Estimated by a model fitted to DFT

Within ML-predicted HSE06, Cl on Si's site next to F on C's site in 4H-SiC (remark: shallow levels aren't counted) is found to have a thermodynamic -1/-2 level above the valence band of 3.1 eV.